# Predictions of a model fitted to DFT for materials that may not exist (not simulated directly)

Formula	Space group	Method	Remark	Result
YAl2Si2	P-3m1	ML-DFT-r2SCAN	-	resistivity at 300 K 15 μΩ cm
amorphous Si13Sb15Se42As30	-	an ML model of a learned potential	-	density 4.2 g/cm³
a-Ge–Si–Te–S (49 at.% Ge, 18 at.% Si, 27 at.% Te and 6 at.% S)	-	ML-r²SCAN+rVV10	a learned potential made the glass	Young's modulus 49 GPa
a-Si-Al-O-N (cation ratio Si:Al = 83:17, N/(N+O) = 0.51)	-	ML-DFT-r2SCAN	a learned potential made the glass	static dielectric constant 6.9